Neural-network predictions for possibly hypothetical materials (not first-principles results)

monoclinic Zn2WO4(SO3) in P2_1, no. 4
functional: ML-r²SCAN
electronic polarizability volume: 15.4 Å³ per formula unit

triclinic Pb2Mn2CrO9 in P-1, no. 2
functional: ML-HSE
electronic polarizability volume: 26.0 Å³ per formula unit